Estimated by a model fitted to DFT

| crystal | space group | system | theory | remark | result |
|---|---|---|---|---|---|
| HfO2 | Pca21 | Se on O's site next to W on Hf's site | estimated HSE06 | - | binding energy associated with Se_O(0) + W_Hf(0) → Se_O–W_Hf(0) 0.72 eV |
| monoclinic ZrO2 | - | substitutional barium on the zirconium sublattice paired with substitutional tin on the zirconium sublattice | estimated HSE06 | shallow levels aren't counted | energy of the -2/-4 transition above the valence band top 4.59 eV |
| β-Si3N4 | - | K_Si substitutional defect immediately neighbouring an interstitial Mn atom | surrogate HSE06 | - | binding energy (Fermi level at the conduction band's bottom) -0.07 eV |
| 4H-SiC | - | one C atom in place of a host Si atom adjacent to the Na_i defect | ML-estimated HSE06 | - | binding energy for E_F pinned at mid-gap 0.33 eV |
| diamond cubic Si | - | C_i-Cl_i complex | ML-HSE06 | - | binding energy (positive if they attract) (between neutral defects) 2.21 eV |
| theta-Al2O3 | C2/m | complex of Ta substituting for Al and an extra, interstitial C atom | surrogate HSE06 | shallow levels aren't counted | +4/+3 level, VBM-referenced 0.63 eV |
| argutite (GeO2) | - | complex of N occupying one O site and interstitial F at nearest-neighbour separation | estimated HSE06 | shallow levels aren't counted | 0/-1 ionization level above the VBM 1.54 eV |
| 2H-MoS2 | P63/mmc | complex of a S_Mo substitution and tin at a molybdenum site | ML-estimated HSE06 | shallow levels aren't counted | charge transition level (0/-1) below the conduction band minimum 1.3 eV |